Values estimated by a neural network for possibly hypothetical materials (not simulated directly).

[ML-r2SCAN+D4] La6(NiC2)2Ge5 (space group P2_1/c): Young's modulus = 101 GPa
[ML-r2SCAN+rVV10] Rb2SrCdI6 (space group I4/m): gap to the next-higher conduction band = 1.69 eV